Estimated by a model fitted to DFT

[estimated HSE06] HfZrO4 in Pc, Mg on Zr's site next to a vacancy of Zr, an ordered alloy: pairing energy for Mg(Zr) (q = 0) + V(Zr) (q = 0) ⇌ (Mg(Zr)-V(Zr)) (q = 0) (positive if bound) = 1.57 eV